# Estimates from a network trained on simulations for possibly hypothetical materials (not calculations)

ML-r2SCAN predicts that K3Rb9Li4Ag2H18 [P-1, no. 2] has a hole effective mass of 3.6 m₀.